Every entry in this file is a machine-learned estimate of what the listed functional would return, not a calculated or measured result. Some random noise has been added.

The entry for Pt(001) in contact with Pd-terminated PdCoO2(0001) (delafossite structure) across an interface containing hydrogen at 0.91 monolayer coverage (remark: not checked against measurements) records the surrogate DFT (r2SCAN) film-substrate work of separation (including relaxation, with the impurity remaining on the surface where it is more stable) as about 2.9 J/m².
The surrogate DFT (r2SCAN) number for the interfacial work of separation (both surfaces relaxed, impurity retained by the one that binds it more strongly) of an overlayer of Ir(001) on TiO2-terminated BaTiO3(001) (cubic perovskite structure) with boron at an areal density of 6.3 nm^-2 at the buried interface (remark: not checked against measurements) is 2.1 J/m².
The surrogate DFT (r2SCAN) prediction for the work of separation (relaxed, with the impurity staying on whichever surface gives the lower energy) of the W(110)/PtSi(111) (MnP structure) stack with sulfur at 6.8 atoms per nm² between the layers (remark: not checked against measurements) is 0.7 J/m².
Entry for Na(110) bonded to Sc2O3(110) (bixbyite structure) with boron at a dose of 3.7e14 cm^-2 in between (remark: not checked against measurements): surrogate DFT (r2SCAN) relaxed interfacial work of separation = about 0.48 J/m².
The surrogate r2SCAN+rVV10 number for the work of separation after relaxation of Ni(001) in contact with MgO(001) (rock salt structure) across an interface containing chlorine at 0.85 monolayer coverage (remark: this method failed a lab check: a work of adhesion's change between two substrates) is about 0.6 J/m².
For Fe(110) on O-terminated PdCoO2(0001) (delafossite structure) with hydrogen at an areal density of 2.9 nm^-2 between them (remark: this method has passed no lab check, and failed one on pairs that react), the interfacial work of separation (both surfaces relaxed, impurity retained by the one that binds it more strongly) at the surrogate r2SCAN+rVV10 level of theory is 3.4 J/m².
The surrogate DFT (r2SCAN) number for the impurity-modified work of separation of LiTaO3(10-10) (lithium niobate structure) coated with Cr(110), with an amount of oxygen equivalent to 0.38 ML at the boundary (remark: not checked against measurements) is 1.2 J/m².
Method: surrogate DFT (r2SCAN); property: impurity-modified work of separation; structure: the CuAu(101)/SiC(10-10) (4H structure) interface after the addition of an amount of sulfur equivalent to 0.70 ML (remark: not checked against measurements); value: 0.5 J/m².
For the Cu(001)/CoSi(110) (FeSi structure) junction incorporating 12.9 magnesium atoms per square nanometre (remark: this method has passed no lab check, and failed one on pairs that react), surrogate r2SCAN+rVV10 gives the relaxed interfacial work of separation as 2.98 J/m².
Q: What is the surrogate DFT (r2SCAN) work of separation for a layer of Au(111) on a substrate of BeO(11-20) (wurtzite structure) with oxygen at a coverage of 0.87 ML sandwiched between them (remark: not checked against measurements)? A: about 0.1 J/m².
[surrogate DFT (r2SCAN)] The work of separation for the interface between TiAl(101) and HfO2(111) (baddeleyite structure) containing 8.2 manganese atoms per square nanometre (remark: not checked against measurements) is 1.6 J/m².
Surrogate DFT (r2SCAN) relaxed film-substrate work of separation for the Ag(001)-on-Ta-terminated Ta2AlC(0001) (211 MAX structure) interface carrying 3.1 aluminum atoms per square nanometre (remark: not checked against measurements): 2.7 J/m².
When Ru(0001) deposited over chlorine impurities at 6.7e14 cm⁻² on YVO4(100) (zircon structure) (remark: this method failed a lab check: a work of adhesion's change between two substrates) is treated with surrogate r2SCAN+rVV10, the relaxed work of adhesion is 0.6 J/m².
